ML estimates for known or invented materials

Calculations on Pm47Dy16Zr in R32 with ML-HSE (remark: 4f levels left out) yield a predicted bandgap of 0.0 eV.
With ML-r²SCAN, we obtain for Mg4YTiN4 in I4/mcm a bulk modulus of 111 GPa.
With ML-r²SCAN+rVV10, we obtain for monolayer antimonene on Co(0001) a Wad (unrelaxed) of 1.5 J m-2.
With ML-r²SCAN+rVV10, we obtain for Sn25.3Zn4.6Zr3.9Ga1.4O64.9 glass (remark: a learned potential made the glass) a ΔE_form of -1.9 eV per atom.
With ML-r²SCAN+rVV10, we obtain for P63/mmc Ta2AlC(0001) on P-6m2 WC(10-10) (remark: this method failed a lab check) a work of separation W_sep of 6.4 J m-2.
With ML-r²SCAN, we obtain for Ti2Ge3PtO12 in C2/c an electronic dielectric constant of 5.7.
Calculations on the (130) surface of Hf5Rh2Sn4 in Pbam with ML-r²SCAN yield a vacuum work function of 4.2 eV.
With ML-r²SCAN+rVV10 with HSE06 band edges, we obtain for a cubic Tl2PtCl6(110)/monoclinic ZrO2(11-1) stack a valence band offset ΔEv (positive if lower in ZrO2) of 0.1 eV.
Calculations on the (1 1 0) surface plane of La2Be2S5 in C2/c with ML-r²SCAN yield a valence band maximum below the vacuum level of 5.9 eV.
Calculations on lutetium phosphate in P6222 with ML-r²SCAN yield a formation energy per atom of -3.2 eV per atom.
Calculations on In3Sn on an amorphous HfO2 substrate with ML-r²SCAN (remark: a learned potential made the glass; this method failed a lab check) yield a WF_eff of 4.0 eV.
Calculations on F-43m AlAs(110) on I-4 InPS4(100) with ML-r²SCAN+rVV10 with HSE06 band edges yield a valence band offset ΔEv (positive if lower in InPS4) of 1.2 eV.
With ML-r²SCAN, we obtain for Li2Tl2GeTe3S10 in P21/c an electronic part of the relative permittivity at the r²SCAN level of 7.0.
Calculations on Si2OTeF4 in Cmcm with ML-HSE yield a predicted bandgap of 4.5 eV.
Calculations on SrNiIrSi2 in I-4m2 with ML-r²SCAN yield a predicted bandgap of 0.0 eV.
With ML-r²SCAN, we obtain for the neutral K vacancy in K2Zn4SnWO9 in C2221 (K-rich conditions) a defect formation enthalpy ΔHf of 3.0 eV.